# Neural-network predictions for possibly hypothetical materials

CsTbS$_{2}$ [R$\bar{3}$m, no. 166]; ML-r2SCAN and r2SCAN+rVV10; lattice contribution to the static dielectric constant: 7.0
SrZnO$_{2}$ (strontium zinc oxide) [Pna2$_{1}$, no. 33]; ML-r²SCAN; lattice contribution to the static dielectric constant: 6.1
Y$_{2}$Ba(SeO$_{4}$)$_{2}$(TeO$_{3}$)$_{2}$ [P$\bar{1}$, no. 2]; ML-r2SCAN+U and HSE06; lattice contribution to the static dielectric constant: 6.7
Co3Fe4(AsO4)6 [P-1]; ML-r2SCAN+U and HSE06; lattice contribution to the static dielectric constant: 6.8
MnF$_{4}$ (manganese tetrafluoride) [I4$_{1}$/a, no. 88]; ML-r2SCAN+U and HSE06; lattice contribution to the static dielectric constant: 2.57
Sr$_{3}$ScRhO$_{6}$ [R$\bar{3}$c, no. 167]; ML-r²SCAN; lattice contribution to the static dielectric constant: 8.9
BiCl$_{3}$ (bismuth trichloride) [P6$_{3}$/m, no. 176]; ML-r2SCAN and r2SCAN+rVV10; lattice contribution to the static dielectric constant: 16.7
LaY(BF$_{4}$)$_{6}$ [R$\bar{3}$, no. 148]; ML-r²SCAN; lattice contribution to the static dielectric constant: 2.64
BaCS3 [P21/m]; ML-r²SCAN; lattice contribution to the static dielectric constant: 5.2
KLuW$_{2}$S$_{4}$O$_{4}$ [C2/c, no. 15]; ML-r²SCAN; lattice contribution to the static dielectric constant: 4.41
LaAl(GaO$_{3}$)$_{2}$ [R$\bar{3}$, no. 148]; ML-r²SCAN; lattice contribution to the static dielectric constant: 15.6
SiFe$_{3}$(SO$_{4}$)$_{2}$(OH)$_{6}$ [C2, no. 5]; ML-r2SCAN+U and HSE06; lattice contribution to the static dielectric constant: 4.8